SrSb2O6 in P-31m was studied in ML-r2SCAN, where its electron band mass equals 0.42 mₑ.
MgSrHfGeO6 in F-43m was studied in ML-r2SCAN, where its electron band mass equals 0.42 mₑ.
Within ML-r²SCAN+rVV10, Ru3S5F2 in Pc is found to have an electron band mass of 0.89 mₑ.
Within ML-r2SCAN, C4H2ON3ClF6 in P21/c is found to have an electron band mass of 8.8 mₑ.
AgMoCoS4 in P2 was studied in ML-r2SCAN, where its electron band mass equals 1.71 mₑ.
Within ML-r²SCAN+rVV10, AgAsH4PbS6 in P-3m1 is found to have an electron band mass of 0.56 mₑ.
C9H7NAl2 in P21/c was studied in ML-r²SCAN+rVV10, where its electron band mass equals 4.2 mₑ.
Within ML-r²SCAN+rVV10, C4H7Br3O5Se in Cc is found to have an electron band mass of 5.3 mₑ.
NaHIBr in Cm was studied in ML-r²SCAN+rVV10, where its electron band mass equals 0.39 mₑ.
Ca2Zr2O5Cl2 in I4/mmm was studied in ML-r²SCAN+rVV10, where its electron band mass equals 0.90 mₑ.
Within ML-r2SCAN, LaYO3 in C2/m is found to have an electron band mass of 0.87 mₑ.
Within ML-r²SCAN+rVV10, MgAt·H2O in Pmma is found to have an electron band mass of 0.262 mₑ.
Within ML-r2SCAN, Fr2BeSn in Cmc21 is found to have an electron band mass of 0.33 mₑ.
Within ML-r²SCAN+rVV10, ordered SrS0.5Se0.5 in P4/mmm is found to have an electron band mass of 0.40 mₑ.
Within ML-r²SCAN+rVV10, GaSnCl6 in C2/m is found to have an electron band mass of 2.46 mₑ.
Within ML-r2SCAN, Ag2Cr2HfS6 in I4mm is found to have an electron band mass of 1.45 mₑ.
CaPt4O9 in C2 was studied in ML-HSE06 with spin-orbit coupling where it matters, over all directions, where its electron band mass equals 1.96 mₑ.
Cd2Co16Te2Pt3O28 in P21/c was studied in ML-r2SCAN, where its electron band mass equals 1.72 mₑ.
Mg2ZrAuF10 in C2/m was studied in ML-r2SCAN, where its electron band mass equals 20.3 mₑ.
Rb2Li2Zr2Sn3O9 in C2/m was studied in ML-r²SCAN+rVV10, where its electron band mass equals 0.76 mₑ.
Within ML-r²SCAN+U, Rb6Fe2(CO3)4(SO4) in Fddd is found to have an electron band mass of 16.5 mₑ.
AgF2 in I4/mmm was studied in ML-r2SCAN, where its electron band mass equals 1.70 mₑ.
Within ML-r2SCAN, BaMg2BN3 in C2/c is found to have an electron band mass of 0.64 mₑ.
Cs2GeSi in C2/c was studied in ML-r²SCAN+rVV10, where its electron band mass equals 0.75 mₑ.
Within ML-r2SCAN, Al2PuO6 in C2/m is found to have an electron band mass of 4.9 mₑ.
Within ML-r2SCAN, Ca3Al14In4N20 in P-1 is found to have an electron band mass of 0.34 mₑ.
Si3I2Br4F30 in P21/c was studied in ML-r²SCAN+rVV10, where its electron band mass equals 12.2 mₑ.
ordered In0.25Ga0.75Sb3S6 in P-1 was studied in ML-r²SCAN+rVV10, where its electron band mass equals 0.69 mₑ.
Within ML-r2SCAN, LiNa2Cl3·2H2O in C2/c is found to have an electron band mass of 0.45 mₑ.
Tl4Y3BiS8 in R-3m was studied in ML-r²SCAN+rVV10, where its electron band mass equals 0.38 mₑ.
Within ML-r²SCAN+U, Mn3Cr2Mo3O12 in Ia-3d is found to have an electron band mass of 3.9 mₑ.
NaAg3Br4 in I-42m was studied in ML-r²SCAN+rVV10, where its electron band mass equals 0.29 mₑ.